A fitted model's guesses for known or invented materials (not first-principles results):

crystal	functional	energy per unit area to separate the interface into unrelaxed slabs [J/m2]
Mo(110)–monolayer HfS2 interface	ML-r²SCAN+rVV10	2.07